orthorhombic SrAc2Se2S2 (Pnma, No. 62) | ML-HSE | ΔHf -2.3 eV/atom
Pr2Hf2O7 (Fd-3m) | ML-HSE (remark: 4f levels left out) | predicted VBM–CBM gap 5.6 eV
amorphous Hf59Nb41 oxide | ML-r²SCAN (remark: a learned potential made the glass) | low-frequency dielectric constant 20
MoV gate electrode on amorphous ZrO2 | ML-r²SCAN (remark: a learned potential made the glass) | work of separation W_sep without relaxation 3.2 J/m2
tetragonal CaLa2Co2Si3O12 (I4_1/acd, No. 142) | ML-r2SCAN+U (remark: without LO-TO splitting) | highest phonon wavenumber at q = 0 (without LO–TO splitting) 979 cm^-1
Cs2LiTiSb2 (Ibam), Ti on Li's site, in the growth that favours it most | ML-r2SCAN with HSE06 band edges (remark: further charges may be stable) | defect formation energy at mid-gap 0.9 eV
monoclinic Sr2YTl3Sn2O12 (P2_1, No. 4) | ML-r²SCAN | static relative permittivity 20
monoclinic NiTeO4 (P2/m, No. 10) | ML-HSE | predicted VBM–CBM gap 2.5 eV